Estimated by a model fitted to DFT

Within surrogate r2SCAN+rVV10, Pm-3m ThTe(110) on P-4m2 InGaP2(100) [zincblende (110)] (remark: this method failed a lab check: work of separation) is found to have a work of separation of 1.7 J/m². Within surrogate r2SCAN+rVV10, Pb(001) on SrO-ended SrTiO3(001) (cubic perovskite structure) (remark: this method failed a lab check: a work of adhesion's change between two substrates) is found to have a work of separation of 0.4 J/m². Within surrogate r2SCAN+rVV10, tetragonal Nb5Te4(100) on hexagonal Nb3Te4(10-10) is found to have a work of separation of 1.1 J/m². Within surrogate r2SCAN+rVV10, hexagonal Ru(10-10) on NaCl-type InTe(110) is found to have a work of separation of 2.6 J/m².